Estimates, from a fitted model

Columns: ML-estimated bulk modulus K [GPa]; ML-estimated melting point [K]; ML-estimated Debye temperature [K]; ML-estimated thermal conductivity [W/(cm K)]; ML-estimated volume per atom [Å³]
N2PC: 57, 870, 533, 0.253, 12.48
Co0.49Pd0.51: 184, 1600, 356, 0.97, 13.11
gallium nitride GaN₃: 52, 740, 410, 0.101, 13.12
Ba₅Zn₃Si₆PtO₂₁: 95, 1700, 389, 0.0209, 14.64
Li0.6V0.08Co0.92O2: 124, 1400, 494, 0.053, 9.39
ytterbium vanadium sulfide YbVS₄: 55, 1400, 254, 0.0190, 21.2
yttrium strontium aluminum oxide Y₂SrAl₂O₇: 176, 2100, 655, 0.0396, 11.27
mercury hydride HgH₂: 14.6, 300, 134, 0.0290, 15.07
Ba₃V₆N₈O₆: 75, 1500, 377, 0.0346, 14.28
strontium telluride SrTe₃: 29.5, 1100, 179, 0.0201, 32.5
SiP6: 33.9, 960, 369, 0.086, 19.45
Au₀.₉₅B₀.₀₅AsO₄: 24.6, 780, 211, 0.056, 14.91
TmOs4Te12: 73, 1500, 210, 0.0168, 25.4
K₂NaCr₆InO₁₅: 87, 1500, 436, 0.0286, 12.89
YZn₂SbO₆: 161, 1900, 477, 0.0397, 11.95
magnesium phosphide MgP₂: 51, 1300, 412, 0.072, 22.4
GeO₁.₀₁₇As₀.₀₁₃₈P₀.₀₀₁₂: 40.0, 1000, 347, 0.0418, 15.81
niobium carbide Nb₂C: 236, 2800, 494, 0.376, 13.89
K₃FeP₆C₆: 20.5, 710, 248, 0.0281, 22.2
aluminum telluride AlTe: 27.9, 1200, 199, 0.079, 29.4
barium manganese antimonide Ba₂MnSb₂: 32.3, 1400, 179, 0.0117, 35.8
Fm-3m Nb0.95Ti0.05C0.964: 296, 3600, 778, 0.483, 11.10
Li0.8Rb0.2Br: 19.1, 820, 198, 0.0099, 26.4
aluminum tin sulfide Al₂Sn₂S₅: 30.4, 1100, 256, 0.0122, 23.3
barium platinum sulfide BaPt₃S₄: 75, 1500, 185, 0.0281, 21.9
Al₀.₃₆Fe₀.₆₄O₂H: 156, 1200, 678, 0.059, 8.41
Mg₂SiH₂O₅: 70, 1300, 600, 0.063, 9.93
Ti₃GaCN: 198, 2300, 655, 0.187, 12.12
K3In2P3: 27.4, 1100, 224, 0.0241, 29.2
P2₁/c Rb₂HfClF₅: 24.9, 1100, 215, 0.0128, 19.77
Rb₃Sb₂Cl₉: 14.7, 810, 167, 0.0050, 31.8
Ca0.9Mg0.1S: 64, 2400, 437, 0.076, 22.5